Pt3Rh gate electrode on a-ZrO2; ML-r²SCAN (remark: a learned potential made the glass); work per unit area to separate the interface without relaxation: 1.6 J/m²
Sr2CaRuMg3 (space group Cmcm, No. 63); ML-r²SCAN; heat of formation: 0.0 eV per atom
Ca4ZnO6 (space group R-3c, No. 167); ML-r²SCAN+U (remark: without LO-TO splitting); highest optical phonon frequency at Γ: 604 cm-1
Ca3Ir4Ga4 (space group I-43m, No. 217), one iridium and one gallium atom with their lattice sites swapped, charge: 0; ML-r²SCAN; swap energy ΔE_swap for two nearby atoms: 1.6 eV
olivine-type Mn2SiSe4, Si-on-Se antisite (Si_Se), optimal growth conditions for forming the defect; ML-r²SCAN+rVV10 with HSE06 band edges (remark: further charges may be stable); E_form (EF at midgap): 3.0 eV
Gd2Si3O7Te2 (space group P21/m); ML-HSE06; estimated band-gap energy: 2.5 eV
KNaCdP2O7 (space group P21/c, No. 14); ML-r²SCAN; effective mass of electrons: 0.6 mₑ
ordered In0.5Al0.5Sb (space group I-42d, No. 122), Al-site Co (Co_Al); ML-HSE06 (remark: further charges may be stable); (+1/0) charge transition level above the VBM: 0.0 eV
HfRh3 on α-Ga2O3(0001); ML-r²SCAN; areal energy density of the interface: 0.2 J/m²
In24WAs7Sb24 (space group P1, No. 1); ML-r²SCAN+rVV10; bulk modulus K: 47 GPa
SiO2/HfO2 (amorphous, oxide dipole layer with Ti/Tb = 75/25); ML-r²SCAN (remark: a learned potential made the glass; this method failed a lab check; the HfO2 is largely crystalline); Vt shift: -0.13 V
monolayer SnS2/Al(110) interface; ML-r²SCAN+rVV10 with HSE06 band edges (remark: this method failed a lab check); Schottky barrier to the conduction band: 0.9 eV
BaZn2O3 (space group Cmc21); ML-PBE0 (remark: without LO-TO splitting); highest optical phonon frequency at Γ: 595 cm-1
a-Si0.65Mg0.17Ta0.18Ox; ML-HSE06 (remark: a learned potential made the glass); estimated bandgap with tail states: 5.1 eV
Rb2Cd2TeO6 (space group C2/m, No. 12); ML-r²SCAN; effective mass (holes): 5 mₑ
Sr2Sn(001)/Cu3TaS4(100); ML-r²SCAN+rVV10 with HSE06 band edges; barrier height for holes going from Sr2Sn to Cu3TaS4: 2.4 eV
K2Co2PdO6 (space group C2/m, No. 12); ML-HSEsol (remark: without LO-TO splitting); highest optical phonon frequency at Γ: 625 cm-1
ordered Al0.5In0.5Sb3O6 (space group R3, No. 146), T/K = 300; ML-r²SCAN; lattice thermal conductivity κ_pure of isotopically pure material: 2.1 W/mK
CsTiTe2 (space group R-3m, No. 166), (0001) surface plane; ML-r²SCAN+rVV10; surface energy: 0.4 J/m²
crystalline Zn3Zr on amorphous HfO2; ML-r²SCAN (remark: a learned potential made the glass; this method failed a lab check); metal gate effective work function: 3.7 eV
a-As–Se (33 at.% As and 67 at.% Se); an ML model of a learned potential; density: 4.2 g cm⁻³
Rb5AuCl4 (space group I4/mmm, No. 139); ML-r²SCAN+rVV10; bulk modulus K: 18 GPa
ZrCd (space group Pm-3m, No. 221); ML-r²SCAN; ρ(300 K): 23 μΩ cm
C11Rb18P4O2S2 (space group Cc, No. 9); ML-r²SCAN+rVV10; effective mass of electrons: 1.7 mₑ